# ML estimates for possibly hypothetical materials (not first-principles results)

Rh(111) on B2O3(01−11) (trigonal boria structure)
functional: ML-r2SCAN+rVV10 with HSE06 band edges
Ec − EF at the interface: 3.6 eV

Sb (0001) coating on Sr-terminated orthorhombic perovskite-type SrHfO₃ (101)
functional: ML-r2SCAN+rVV10 with HSE06 band edges
Ec − EF at the interface: 3.8 eV

NiAl (110) coating on rutile-type SnO₂ (110)
functional: ML-r2SCAN+rVV10 with HSE06 band edges
Ec − EF at the interface: -0.3 eV

Sc (0001) coating on rock salt-type BaO (110)
functional: ML-r2SCAN+rVV10 with HSE06 band edges
Ec − EF at the interface: -0.2 eV

CoAl (110) coating on K-terminated cubic perovskite-type KMgF₃ (001)
functional: ML-r2SCAN+rVV10 with HSE06 band edges
Ec − EF at the interface: 5.2 eV

Ni (111) coating on bismite-type Bi₂O₃ (−101)
functional: ML-r2SCAN+rVV10 with HSE06 band edges
Ec − EF at the interface: 1.5 eV

Al (001) coating on Pb-terminated tetragonal perovskite-type PbTiO₃ (100)
functional: ML-r2SCAN+rVV10 with HSE06 band edges
Ec − EF at the interface: 0.9 eV

Pd (111) coating on rutile-type SnO₂ (110)
functional: ML-r2SCAN+rVV10 with HSE06 band edges
Ec − EF at the interface: 0.2 eV

Ir (111) coating on orthorhombic perovskite-type CaSnO₃ (001)
functional: ML-r2SCAN+rVV10 with HSE06 band edges
Ec − EF at the interface: 1.2 eV

Cu (001) coating on BaO-terminated cubic perovskite-type BaTiO₃ (001)
functional: ML-r2SCAN+rVV10 with HSE06 band edges
Ec − EF at the interface: 2.1 eV

Ag (111) coating on scheelite-type CaMoO₄ (001)
functional: ML-r2SCAN+rVV10 with HSE06 band edges
Ec − EF at the interface: 0.6 eV

Pd(001) on Li3PO4(110) (lithiophosphate structure)
functional: ML-r2SCAN+rVV10 with HSE06 band edges
Ec − EF at the interface: 5.0 eV